Crystal	Space group	Theory	Intrinsic resistivity at 300 K [μΩ cm]
Y7Ir3	I4/mmm	ML-DFT (r2SCAN)	172
LiMoGa2	Fm-3m	ML-PBEsol+SOC	19.9
SrGa₄Cu₄Pd₉Au₅	No. 139	ML-DFT (r2SCAN)	10.0
zirconium titanium carbide (Zr₅TiC₆)	No. 12	ML-DFT (r2SCAN)	20.0
GaPd4Ge3Te4	P-42m	ML-DFT (r2SCAN)	46.3
intermetallic SrAcTl₂	No. 64	ML-DFT (r2SCAN)	61
Tl₂V₅Si₃₀As₅	No. 166	ML-DFT (r2SCAN)	75
Ir3Pt2Rh	P42nm	ML-DFT (r2SCAN)	9.8
Nb3Si2	P4/mbm	ML-DFT (r2SCAN)	42.5
Hf3BeO	Cmcm	ML-DFT (r2SCAN)	44.4
strontium aluminum germanide (Sr₃Al₂Ge₃)	No. 63	ML-DFT (r2SCAN)	107
Zr5C3O2	R-3m	ML-DFT (r2SCAN)	26.4
intermetallic Ca₅PdZn₄	No. 123	ML-DFT (PBEsol)	15.7
intermetallic Ca₃InSn₂	No. 191	ML-DFT (r2SCAN)	48
intermetallic Ba₅Rh	No. 51	ML-DFT (PBEsol)	98
tungsten iron silicide (WFeSi₂)	No. 2	ML-DFT (r2SCAN)	70
ordered K₃TlTe₀.₅Se₁.₅Pd₃	No. 107	ML-DFT (r2SCAN)	66
intermetallic Ru₂TaGa	No. 225	ML-DFT (PBEsol)	19.8
intermetallic YIrMg₃	No. 107	ML-DFT (r2SCAN)	19.0
holmium scandium copper germanide (HoScCu₄Ge₄)	No. 28	ML-DFT (r2SCAN)	24.6
C14 Laves phase YbMg₂	-	ML-PBEsol+SOC	16.4
intermetallic ZrNiGa	No. 190	ML-DFT (r2SCAN)	119
Ti₇GeC₈	No. 225	ML-DFT (r2SCAN)	20.2
molybdenum tantalum selenide (Mo₄TaSe₅)	No. 71	ML-DFT (PBEsol)	147